Predictions of a model fitted to DFT for real and hypothetical materials (not simulated directly)

ML-DFT (r2SCAN) predicts that SrCu₂SiO₄ (No. 121) has a G-modulus of 34.6 GPa.
ML-DFT (r2SCAN) gives La₂PtBi₇ (No. 99) a G-modulus of 11.8 GPa.